Estimates from a network trained on simulations for known or invented materials

SnGe5Si (I-4) by ML-DFT-r2SCAN → static dielectric constant 16.7
Ca₅GeP₂ (P1̄, no. 2) by ML-DFT-r2SCAN → static dielectric constant 19.3
KCa₃Ti₃NO₁₂ (C2, no. 5) by ML-DFT-r2SCAN → static dielectric constant 16.9
LaBO3 (P21/c) by ML-DFT-r2SCAN → static dielectric constant 13.7